Formula  Symmetry  Method  Remark  Result
SrAl2Se4  C2/c  ML-HSE06 hybrid DFT  -  estimated E$_g$ 3.71 eV
InSb/GaAsSb (Sb fraction 0.9375) heterostructure (substrate: InP(001))  -  ML-HSE06 with spin–orbit coupling  this method failed a lab check  band offset VBM(first layer) − VBM(second layer) 0.36 eV